PtSi3As2 in P1, no. 1
functional: ML-DFT-r2SCAN
effective mass of electrons: 0.231 m0